Estimates, from a fitted model

Columns: ML-estimated elastic constant c44 [gigapascals]; ML-estimated polycrystalline shear modulus [GPa]; ML-estimated incompressibility [GPa]; ML-estimated modulus of elasticity [GPa]
Ce0.92Gd0.08B1.97 100 102 140 239
Ir0.95Co0.05 250 212 348 517
YbHf4.8Sc0.2 46 38.9 85 102
OsNa2Br6 6.5 5.8 14.6 15.6
Re0.95Cl0.05 160 162 347 416
Cs2HfAg2Cl8 6.1 8.0 20.8 20.9
Ag0.99Pt0.01 48 30.7 105 85
NiVSmTeO7 43 39.9 80 104